{"formula": "GaAlAsP", "sg": "R3m, rhombohedral", "case": "substitutional Mg impurity at the Al site", "xc": "ML-DD-RSH-CAM", "remark": "further charges may be stable", "(0/-) acceptor level above the valence band [eV]": 0.02}
{"formula": "ZnBeTe2", "sg": "Pmn21", "case": "Ti on Zn's site", "xc": "ML-DD-RSH-CAM", "remark": "further charges may be stable", "(0/-) acceptor level above the valence band [eV]": 2.20}
{"formula": "BaYAuSeS2", "sg": "Cmcm, orthorhombic", "case": "substitutional Li impurity at the Ba site", "xc": "ML-HSE06", "remark": "further charges may be stable", "(0/-) acceptor level above the valence band [eV]": 0.01}
{"formula": "Mg2TaN3", "sg": "C2/m, monoclinic", "case": "substitutional W impurity at the Ta site", "xc": "ML-DD-RSH-CAM", "remark": "further charges may be stable", "(0/-) acceptor level above the valence band [eV]": 2.19}